Output of a DFT surrogate for known or invented materials:

tetragonal Ag2 Fe1 S4 Sn1 (P-42m, tetragonal); ML-r²SCAN+U (remark: without LO-TO splitting); highest zone-center phonon 333 cm-1
cubic CaSe (calcium selenide) (Fm-3m, cubic); ML-r²SCAN+rVV10 (remark: without LO-TO splitting); highest zone-center phonon 190 cm-1
SrBe4O5 (P21/c); ML-r²SCAN+U (remark: without LO-TO splitting); highest zone-center phonon 1050 cm-1
rhombohedral Li1 Mg1 P1 (R3m, rhombohedral); ML-r2SCAN meta-GGA (remark: without LO-TO splitting); highest zone-center phonon 398 cm-1
trigonal Nb7 O19 Tl1 (P321, trigonal); ML-r²SCANh (remark: without LO-TO splitting); highest zone-center phonon 949 cm-1
monoclinic Ba2 K1 O15 Rb1 Si4 Zr2 (C2/m, monoclinic); ML-r²SCANh (remark: without LO-TO splitting); highest zone-center phonon 1090 cm-1
rhombohedral Co1 Ge1 In2 O6 (R3, rhombohedral); ML-r²SCAN+U (remark: without LO-TO splitting); highest zone-center phonon 663 cm-1
triclinic Ca1 N2 O1 W1 (P1, triclinic); ML-r2SCAN meta-GGA (remark: without LO-TO splitting); highest zone-center phonon 1048 cm-1
tetragonal Ba1 F7 Nb3 O7 Te1 (P-421m, tetragonal); ML-r2SCAN meta-GGA (remark: without LO-TO splitting); highest zone-center phonon 946 cm-1
orthorhombic Cs6 Po2 Se1 (Immm, orthorhombic); ML-r²SCAN+rVV10 (remark: without LO-TO splitting); highest zone-center phonon 120 cm-1
monoclinic B2 Mg2 S6 Sr1 (C2/m, monoclinic); ML-r²SCAN+rVV10 (remark: without LO-TO splitting); highest zone-center phonon 877 cm-1
orthorhombic Mg2 N3 Nb1 (Cmc21, orthorhombic); ML-r2SCAN meta-GGA (remark: without LO-TO splitting); highest zone-center phonon 836 cm-1
monoclinic Ba1 Ge2 O7 Ti1 (C2, monoclinic); ML-r2SCAN meta-GGA (remark: without LO-TO splitting); highest zone-center phonon 865 cm-1
hexagonal O34 Pu1 Rb7 V14 (P63mc, hexagonal); ML-r²SCAN+U (remark: without LO-TO splitting); highest zone-center phonon 952 cm-1
AgPtBiS4 (I-4); ML-r2SCAN meta-GGA (remark: without LO-TO splitting); highest zone-center phonon 344 cm-1
β-lithium gallate; ML-r2SCAN meta-GGA (remark: without LO-TO splitting); highest zone-center phonon 713 cm-1